amorphous Zr0.74Ti0.19Ta0.07O2.04 by ML-r2SCAN with HSE06's shift (remark: a learned potential made the glass; this method failed a lab check) => predicted Tauc gap 4.4 eV
Li3SbSe3 [C2/c], (11-1) surface by ML-r2SCAN => ionization energy 5.2 eV